# Neural-network predictions for materials that may not exist (not calculations)

We ran ML-HSE06 + spin-orbit coupling on the MgS$_{0.5}$Se$_{0.4375}$Te$_{0.0625}$–In$_{0.75}$Al$_{0.125}$Ga$_{0.125}$As$_{0.875}$P$_{0.125}$ heterointerface, (110) orientation, at the in-plane lattice constant of In$_{0.8125}$Ga$_{0.1875}$P (remark: this method failed a lab check) and found that its conduction band step from MgS$_{0.5}$Se$_{0.4375}$Te$_{0.0625}$ to In$_{0.75}$Al$_{0.125}$Ga$_{0.125}$As$_{0.875}$P$_{0.125}$ is -0.8 eV.
We ran ML-DFT-r2SCAN on Yb2Am4Te3O6 in Cmc21 and found that its elastic shear modulus is 33 GPa.
We ran ML-DFT-r2SCAN on the (0001) surface of Sr6Y5O in R-3c and found that its work function φ is 2.9 eV.
We ran ML-DFT-HSE06 on a tungsten atom occupying a tantalum lattice site in scandium tantalate (ScTaO$_4$) in Pnc2 (remark: further charges may be stable) and found that its (+/0) defect level above the top of the valence band is 3.7 eV.
We ran ML-r2SCAN+rVV10 on MgO(100) on a Nb$_6$C$_5$(11$\bar{1}$) substrate (remark: this method failed a lab check) and found that its work of interfacial separation is 1.3 J/m².
When a (10$\bar{1}$1) slab of HfOsGa in P$\bar{6}$2m is calculated with ML-DFT-PBEsol, the specific surface energy is 2.5 J/m².
When Pt$_2$Si(112) on a LaMg(100) substrate, lattice match 3 is calculated with ML-r2SCAN+rVV10 (remark: this method failed a lab check), the work of interfacial separation is 3.3 J/m².
We ran ML-DFT-r2SCAN on ordered AgGa$_{0.5}$Al$_{0.5}$Te$_2$ in Pc and found that its predicted band gap is 1.2 eV.
We ran ML-r2SCAN+rVV10 with HSE06 band edges on a PrMg$_2$(110) contact on Ba$_2$ZrO$_4$(001) (remark: this method failed a lab check; 4f levels left out) and found that its electron Schottky barrier is 0.4 eV.
When Ag migration by the vacancy mechanism in AgH3C5O3Tc in P-1 (charge: 1, path: the easiest) is calculated with ML-r2SCAN on a learned potential's paths, the diffusion energy barrier is 0.8 eV.
We ran ML-DFT-r2SCAN on NiTaO$_4$ in I4$_1$md and found that its effective mass of a hole (m*$_h$) is 1.6 mₑ.
We ran ML-DFT-r2SCAN on a (011) slab of TlNdP$_2$S$_7$ in P2$_1$/c (remark: 4f levels left out) and found that its ionization potential (IP) is 6.1 eV.
We ran ML-HSE06 + spin-orbit coupling on Zn0.5Mg0.5Se/AlSb on In0.125Al0.875As(001) (remark: this method failed a lab check) and found that its valence band step from AlSb to Zn$_{0.5}$Mg$_{0.5}$Se is -2.1 eV.
We ran ML-DFT-r2SCAN on GaSi$_2$SbO$_8$ in Immm and found that its electronic dielectric permittivity ε$_{el}$ (r2SCAN meta-GGA) is 3.6.
When Ba$_2$ZrTi$_9$Pd$_9$Au$_3$ in Cmmm is calculated with ML-DFT-r2SCAN, the bulk modulus B$_0$ is 85 GPa.
When ordered CdAg$_2$Sn$_{0.5}$Ge$_{0.5}$S$_4$ in Pmn2$_1$ is calculated with ML-DFT-r2SCAN, the mean κ$_{lat}$ at 300 K with no phonon–isotope scattering (r2SCAN phonon BTE) is 0.6 W m-1 K-1.
When HfSe$_2$ monolayer in contact with Cr(110) is calculated with ML-r2SCAN+rVV10, the unrelaxed W$_{sep}$ is 1.9 J/m².
When GaSe monolayer in contact with TaS$_2$ is calculated with ML-r2SCAN+rVV10, the unrelaxed W$_{sep}$ is 0.3 J/m².
We ran ML-DFT-r2SCAN on RbKCa2F6 in Fm-3m and found that its m$_e$* is 0.6 mₑ.
We ran ML-DFT-HSE06 on BiB$_3$Se$_6$ in R3 and found that its predicted band gap is 1.8 eV.
We ran ML-DFT-HSE06 on V$_2$Cr$_2$Ge$_2$Bi$_2$O$_{15}$ in I4$_1$22 and found that its E$_f$ is -1.9 eV atom⁻¹.
When a chromium atom occupying an arsenic lattice site in As$_2$O$_3$(SeO$_4$)$_2$ in C2/c is calculated with ML-r2SCAN with HSE06 band edges (remark: further charges may be stable), the (0/−) defect level above the top of the valence band is 3.0 eV.
When Ra$_2$AcOsO$_6$ in Fm$\bar{3}$m is calculated with ML-r2SCAN and HSE06, the ion-clamped dielectric constant is 4.7.
When CoGa$_3$(111) on a Co$_2$FeAl(100) substrate is calculated with ML-r2SCAN+rVV10 (remark: this method failed a lab check), the work of interfacial separation is 4.2 J/m².
When a native gallium interstitial in gallium(III) oxide (Ga$_2$O$_3$) in R$\bar{3}$c (under the most favorable growth conditions for the defect) is calculated with ML-r2SCAN with HSE06 band edges (remark: further charges may be stable), the E$_{form}$ (E$_F$ at midgap) is 0.4 eV.
When InAs0.375P0.625/In0.8125Ga0.1875As0.8125P0.1875 on InP(001) is calculated with ML-HSE06 + spin-orbit coupling (remark: this method failed a lab check), the conduction band step from InAs$_{0.375}$P$_{0.625}$ to In$_{0.8125}$Ga$_{0.1875}$As$_{0.8125}$P$_{0.1875}$ is -0.2 eV.
We ran ML-DFT-r2SCAN on a (100) slab of BaBeTiO$_4$ in Pna2$_1$ and found that its ionization potential (IP) is 5.3 eV.
When monolayer WSe2 on Cr(110) is calculated with ML-r2SCAN+rVV10 with HSE06 band edges (remark: this method failed a lab check), the electron Schottky barrier is 0.8 eV.
We ran ML-DFT-r2SCAN on a (0001) slab of Fe$_5$Co$_4$Si in R$\bar{3}$m and found that its specific surface energy is 2.7 J/m².
When a tin atom occupying a selenium lattice site in Ag$_2$CdGeTe$_3$Se in Cm (under the most favorable growth conditions for the defect) is calculated with ML-r2SCAN+rVV10 with HSE06 band edges (remark: further charges may be stable), the E$_{form}$ (E$_F$ at midgap) is 1.7 eV.
When Li2MgSiTe4 in P-1 is calculated with ML-DFT-r2SCAN, the mean κ$_{lat}$ at 300 K with no phonon–isotope scattering (r2SCAN phonon BTE) is 1.8 W m-1 K-1.
We ran ML-DFT-r2SCAN on Mg2HgTe3 in Fdd2 and found that its elastic shear modulus is 14 GPa.